Estimates for ideal, clean interfaces

crystal, theory, remark, result
LaPd3 (111) on a NbB2 (0001) substrate, ML-r2SCAN+rVV10, -, work of separation (WoS) 3.84 J/m²
HfN (100) on a B (01-12) substrate, ML-r2SCAN+rVV10, this method failed a lab check: work of separation, work of separation (WoS) 3.02 J/m²
RbTbSe2 (10-14) on an As2Te3 (001) substrate, ML-r2SCAN+rVV10, -, work of separation (WoS) 0.34 J/m²
AlB2-type YSi2 (10-11) on a Ge2ON2 (100) substrate, ML-r2SCAN+rVV10, this method failed a lab check: work of separation, work of separation (WoS) 2.54 J/m²
YbHg (100) on a hexagonal CdS (10-10) substrate, ML-r2SCAN+rVV10, this method failed a lab check: work of separation, work of separation (WoS) 1.61 J/m²
PrB6 (111) on a SrS (100) substrate, ML-r2SCAN+rVV10, this method failed a lab check: work of separation, work of separation (WoS) 0.53 J/m²
PdHg (111) on a TiAl (101) substrate, ML-r2SCAN+rVV10, -, work of separation (WoS) 3.04 J/m²
Ni (111) on a SnNb2O6 (100) substrate, ML-r2SCAN+rVV10, this method failed a lab check: work of separation, work of separation (WoS) 1.11 J/m²
Ca (111) on an YbIn (100) substrate, ML-r2SCAN+rVV10, -, work of separation (WoS) 1.89 J/m²
YSe (100) on a CdAs2 (100) substrate, ML-r2SCAN+rVV10, this method failed a lab check: work of separation, work of separation (WoS) 1.2 J/m²
Cu3Au (111)/Ta2O5 (100) interface, ML-r2SCAN+rVV10, this method failed a lab check: a work of adhesion's change between two substrates, interfacial cleavage energy 1.05 J/m²
WB2 (0001) on a HfB12 (100) substrate, ML-r2SCAN+rVV10, -, work of separation (WoS) 5.82 J/m²